* amorphous C-Ga (31 at.% Ga, balance C, 2.284 g/cc): ML-r²SCAN+rVV10 (remark: a learned potential made the glass) Young's modulus 182 GPa
* largely disordered Cu3Ba on amorphous HfSiO4 with 7 O/nm² between them: ML-r2SCAN meta-GGA (remark: a learned potential made the glass) work of adhesion W_ad for rigid separation 2.09 J/m²
* CdCl3Li (space group R-3c): ML-r2SCAN meta-GGA electron band mass 0.45 mₑ
* Sb2Si (space group Pa-3), pair of Sb_Si and Si_Sb antisite defects, charge: 0: ML-r2SCAN meta-GGA swap energy ΔE_swap for two nearby atoms 0.90 eV
* TaRh5 (space group Cmmm): ML-r2SCAN meta-GGA direction-averaged coefficient of linear thermal expansion (CLTE) at room temperature 8.0 ppm/°C
* H-terminated diamond(100) with a ZrGa2 overlayer: ML-r²SCAN with HSE06 band edges (remark: this method failed a lab check) Schottky barrier height for electrons 4.82 eV
* amorphous Ta44Bi33Si15Sb8 oxide: ML-r²SCAN+rVV10 (remark: a learned potential made the glass) Young's modulus 70 GPa
* SrSn0.75Zr0.25O3/Pb0.5Ca0.5SnO3 heterojunction, (001) orientation, at the in-plane lattice constant of SrGeO3: an ML model of a dielectric-dependent hybrid with spin–orbit coupling (remark: this method failed a lab check) barrier height for holes going from SrZr0.25Sn0.75O3 to Ca0.5Pb0.5SnO3 -1.46 eV